| Crystal | Symmetry | Theory | ⟨ħω_LO⟩ [meV] |
|---|---|---|---|
| orthorhombic Li4Ca3P4 | Immm | ML-r2SCAN | 39.7 |
| orthorhombic MgAlON | Pca21 | ML-r2SCAN | 96.2 |
| Al4P6O15 | R3 | ML-r2SCAN | 94.6 |
| NaInSe2 | I4/mcm | ML-r²SCAN+rVV10 and r²SCAN | 20.2 |
| orthorhombic Er2TiO5 | Pnma | ML-r2SCAN | 72.9 |
| tetragonal SmOBr | P4/nmm | ML-r2SCAN | 35.8 |
| AlNbO4 | C2/m | ML-r2SCAN | 92.1 |
| triclinic Co(AsF6)2 | P-1 | ML-r²SCAN+rVV10 and r²SCAN | 52.3 |